Estimated by a model fitted to DFT

| compound | functional | remark | work of separation [J/m²] |
|---|---|---|---|
| I4/mmm VNi3(101) on Fm-3m Li2S(111) | ML-estimated r2SCAN+rVV10 | this method failed a lab check: work of separation | 1.3 |
| P63/mmc AuSn(10-11) on Fm-3m MnO(100) | ML-estimated r2SCAN+rVV10 | this method failed a lab check: work of separation | 1 |
| hexagonal Ru (0001)/orthorhombic InI (001) | ML-estimated r2SCAN+rVV10 | this method failed a lab check: work of separation | 1.3 |
| hexagonal BeO (101̄0)/rhombohedral RbHoS₂ (101̄4) | ML-estimated r2SCAN+rVV10 | - | 0.8 |
| hexagonal Ta₃AlC₂ (0001)/rhombohedral Ti₅Al₂C₃ (0001) | ML-estimated r2SCAN+rVV10 | - | 5.4 |
| orthorhombic RuB₂ (100)/cubic YMg (111) | ML-estimated r2SCAN+rVV10 | - | 3.4 |
| I4/mmm MoSi2(101) on Fm-3m ThP(100) | ML-estimated r2SCAN+rVV10 | - | 2.1 |
| Pm-3m SrMg(110) on Im-3m Ir3Ge7(100) | ML-estimated r2SCAN+rVV10 | - | 2.2 |
| cubic SiGe (110)/cubic ZnS (100) | ML-estimated r2SCAN+rVV10 | - | 1.3 |
| cubic ScAl₃ (110)/tetragonal CuAu (001) | ML-estimated r2SCAN+rVV10 | - | 3.6 |
| F-43m ZnS(111)A on P-3m1 HfSe2(0001) | ML-estimated r2SCAN+rVV10 | - | 0.3 |
| tetragonal Nb₃Si₂ (110)/orthorhombic PtGe₂ (010) | ML-estimated r2SCAN+rVV10 | - | 3.4 |
| Fm-3m TaN(100) on Cc Ga2S3(010) | ML-estimated r2SCAN+rVV10 | this method failed a lab check: work of separation | 1.1 |
| hexagonal Mg (0001)/W5Si3-type V₅Si₃ (101) | ML-estimated r2SCAN+rVV10 | - | 2.2 |
| D03 LaMg₃ (111)/tetragonal CaHCl (001) | ML-estimated r2SCAN+rVV10 | this method failed a lab check: work of separation | 0.3 |
| Pnma Pd3B(001) on P-4m2 InGaP2(100) [zincblende (110)] | ML-estimated r2SCAN+rVV10 | this method failed a lab check: work of separation | 2.1 |
| trigonal AlPO₄ (0001)/α-SeO₂ (100) | ML-estimated r2SCAN+rVV10 | - | 0.9 |
| cubic SrZrO₃ (110)/hexagonal WSe₂ (0001) | ML-estimated r2SCAN+rVV10 | - | 0.4 |
| tetragonal Mn₃Ga (001)/face-centered cubic Al (110) | ML-estimated r2SCAN+rVV10 | - | 3.3 |
| face-centered cubic Al (111)/hexagonal LiPd (101̄0) | ML-estimated r2SCAN+rVV10 | - | 3.3 |
| tetragonal TlInSe₂ (110)/rhombohedral RbTbSe₂ (101̄1) | ML-estimated r2SCAN+rVV10 | - | 0.4 |
| trigonal PtSe₂ (0001)/rhombohedral RbSmS₂ (101̄1) | ML-estimated r2SCAN+rVV10 | this method failed a lab check: work of separation | 0.2 |
| Im-3m Cr(110) on P6/mmm LaGa2(10-11) | ML-estimated r2SCAN+rVV10 | - | 2.7 |
| cubic Mg₂Sn (110)/SiO₂ (100) (P4₁2₁2) | ML-estimated r2SCAN+rVV10 | - | 2.6 |
| CrVO4-type InVO₄ (010)/orthorhombic BaPdS₂ (010) | ML-estimated r2SCAN+rVV10 | - | 1.1 |
| cubic LaPt₂ (111)/rhombohedral Bi₂Te₂Se (0001) | ML-estimated r2SCAN+rVV10 | this method failed a lab check: work of separation | 1.4 |
| rhombohedral Ge₄As₂Te₇ (0001)/monoclinic ZrS₃ (001) | ML-estimated r2SCAN+rVV10 | - | 0.3 |
| tetragonal SnF₄ (001)/cubic C (100) | ML-estimated r2SCAN+rVV10 | - | 0.3 |
| Pm-3m HfRu(111) on R-3m NaHoS2(0001) | ML-estimated r2SCAN+rVV10 | this method failed a lab check: work of separation | 1.6 |
| B1 ThSe (100)/cubic YP (100) | ML-estimated r2SCAN+rVV10 | - | 1.3 |
| R-3c Ga2O3(01-12) on R-3m BaTiF6(10-10) | ML-estimated r2SCAN+rVV10 | - | 0.7 |
| face-centered cubic Pt (100)/trigonal SiTe₂ (101̄0) | ML-estimated r2SCAN+rVV10 | - | 3 |